A fitted model's guesses for known or invented materials

ML-r²SCAN+rVV10 with HSE06 band edges run on Fm-3m RbI(110)/Cmc21 Ge2ON2(010) junction finished: valence offset (film less substrate) = 0.40 eV
ML-r²SCAN+rVV10 with HSE06 band edges run on Fm-3m Ba2MgWO6(111)/Pna21 CdP2(100) junction finished: valence offset (film less substrate) = -1.96 eV
ML-r²SCAN+rVV10 with HSE06 band edges run on F-43m CdTe(110)/P2/c Lu2WO6(001) junction finished: valence offset (film less substrate) = 2.86 eV
ML-r²SCAN+rVV10 with HSE06 band edges run on P21 HfZrO4(001) [ferroelectric hafnia (100)]/F-43m CdSe(100) junction finished: valence offset (film less substrate) = -2.94 eV
ML-r²SCAN+rVV10 with HSE06 band edges run on Fm-3m KCl(110)/F-43m InAs(110) junction finished: valence offset (film less substrate) = -3.65 eV
ML-r²SCAN+rVV10 with HSE06 band edges run on F-43m AlSb(110)/F-43m AlAs(110) junction finished: valence offset (film less substrate) = 0.60 eV
ML-r²SCAN+rVV10 with HSE06 band edges run on P2/c ZnWO4(110) on F-43m InAs(110) finished: valence offset (film less substrate) = -3.13 eV
ML-r²SCAN+rVV10 with HSE06 band edges run on P63/mmc MnTe(0001)/R-3m MgAl2Se4(0001) junction finished: valence offset (film less substrate) = -0.34 eV
ML-r²SCAN+rVV10 with HSE06 band edges run on P-3m1 Nd2O2Se(0001)/P4/ncc Sr3SiO5(110) junction (remark: 4f levels left out) finished: valence offset (film less substrate) = 0.97 eV
ML-r²SCAN+rVV10 with HSE06 band edges run on R-3 MgTiO3(10-14) on P42/mnm SnO2(100) finished: valence offset (film less substrate) = -0.21 eV
ML-r²SCAN+rVV10 with HSE06 band edges run on P-3m1 CaCd2Sb2(0001)/P-1 HfZrO4(001) [baddeleyite (001)] junction finished: valence offset (film less substrate) = 4.32 eV
ML-r²SCAN+rVV10 with HSE06 band edges run on F-43m AlAs(110)/R-3m LiRhO2(10-14) junction finished: valence offset (film less substrate) = 0.70 eV
ML-r²SCAN+rVV10 with HSE06 band edges run on Pa-3 MgTe2(100)/P63mc AlN(11-20) junction finished: valence offset (film less substrate) = 2.12 eV
ML-r²SCAN+rVV10 with HSE06 band edges run on Pnma LaAsTe(001)/Pnma Cs2S(001) junction finished: valence offset (film less substrate) = 1.08 eV
ML-r²SCAN+rVV10 with HSE06 band edges run on P-3m1 MgBe2N2(10-11)/I4/mmm Pb3Th2O7(001) junction finished: valence offset (film less substrate) = 0.83 eV
ML-r²SCAN+rVV10 with HSE06 band edges run on Fm-3m AgBr(100)/Pca21 CoAsS(100) junction, coincidence cell 2 finished: valence offset (film less substrate) = -0.21 eV